Estimates from a network trained on simulations

We ran ML-r²SCAN+rVV10 on a (1 0 -1) slab of Ca3SiO4Cl2 in P21/c and found that its E_vac − E_VBM is 5.99 eV.
When SmCrIn2S6 in R-3 is calculated with ML-r²SCAN+rVV10 (remark: without LO-TO splitting), the highest Γ-point phonon frequency is 352 cm-1.
We ran ML-HSE06+SOC on the junction between Si and AlGaAs (Al content 25%), coherently strained to (001)-oriented GaAs0.4375P0.5625 (remark: this method failed a lab check) and found that its valence band offset ΔEv (positive if lower in the second layer) is -0.18 eV.
We ran ML-r²SCAN+rVV10 on Zn0.56Si0.44Ox glass (remark: a learned potential made the glass) and found that its material density is 3.82 g/cc.